# Estimates from a network trained on simulations for materials that may not exist

Y4ZnIn3 [#123] by ML-r²SCAN -> shear modulus μ 32 GPa
MnFeNi2P12Au2 [#1] by ML-r²SCAN -> shear modulus μ 87 GPa
lithium fluoride [#194] by ML-r²SCAN -> shear modulus μ 42 GPa
Hf3Mg3Sc6C4 [#194] by ML-r²SCAN -> shear modulus μ 50 GPa
LiLa2YP2O8F4 [#2] by ML-r²SCAN -> shear modulus μ 44 GPa
BaCa5Ge [#123] by ML-r²SCAN -> shear modulus μ 13 GPa
Cs2PbCo(NO2)6 [#69] by ML-r²SCAN -> shear modulus μ 12 GPa
PtAgBi2 [#164] by ML-r²SCAN -> shear modulus μ 23 GPa
W42Tc6Si11 [#6] by ML-r²SCAN -> shear modulus μ 155 GPa
Rh4GeSe3 [#63] by ML-r²SCAN -> shear modulus μ 47 GPa
ZrSc2Fe2ReB4Te8 [#55] by ML-r²SCAN -> shear modulus μ 22 GPa
Gd3U3Pd8 [Pmm2] by ML-GGA-PBEsol -> shear modulus μ 30 GPa
Ba4Ca3SnAu7 [#12] by ML-r²SCAN -> shear modulus μ 15 GPa
Hf2TaB4 [#44] by ML-r²SCAN -> shear modulus μ 222 GPa
RaTcO3 [#166] by ML-r²SCAN -> shear modulus μ 59 GPa
La2MgPt3Ge4 [#115] by ML-r²SCAN -> shear modulus μ 48 GPa
KAu3Se2 [#164] by ML-r2SCAN+rVV10 -> shear modulus μ 8 GPa
Ti2PbSe3S3 [#224] by ML-r2SCAN+rVV10 -> shear modulus μ 25 GPa
ThIr2As [P21/c] by ML-r²SCAN -> shear modulus μ 51 GPa
Na2Li3Bi5S10 [Pm] by ML-r²SCAN -> shear modulus μ 22 GPa
Zn4In3Al3As6Te4 [Pc] by ML-r2SCAN+rVV10 -> shear modulus μ 30 GPa
La2PSe2 [#166] by ML-r2SCAN+rVV10 -> shear modulus μ 13 GPa
Pd6Ag5Au [#65] by ML-r²SCAN -> shear modulus μ 42 GPa
MgSn [#166] by ML-r²SCAN -> shear modulus μ 16 GPa
HfTi4Al3Fe2 [P3m1] by ML-r²SCAN -> shear modulus μ 70 GPa
CaMnSi2 [#63] by ML-r²SCAN -> shear modulus μ 52 GPa
SrZrN2 [#129] by ML-r2SCAN+rVV10 -> shear modulus μ 44 GPa
SrCaNiWO6 [#7] by ML-r2SCAN+U -> shear modulus μ 73 GPa
Pd3Ti3In2 [#47] by ML-r²SCAN -> shear modulus μ 45 GPa
NaBaAlUO6 [#129] by ML-r²SCAN -> shear modulus μ 69 GPa
Li4Sn [#87] by ML-r²SCAN -> shear modulus μ 20 GPa
Ni5RhPt6 [Immm] by ML-r²SCAN -> shear modulus μ 99 GPa